Output of a DFT surrogate (not simulated directly):

formula & space group & system & method & remark & result \\
\hline
beta-NaFeO2-type magnesium tin nitride & - & lithium substituting for magnesium & ML-DD-RSH-CAM & further charges may be stable & transition level above valence band (0/-1) 1.2 eV \\
MnSi(BO3)2 & R-3 & - & ML-r2SCAN+U and HSE06 & - & static permittivity 9 \\
amorphous Al94Ti6 oxide & - & - & an ML model of a learned potential & - & density 3.0 g/cm³ \\
HgMnO3 & Pnma & (140) surface plane & ML-r2SCAN+U & - & ionization potential 6.5 eV \\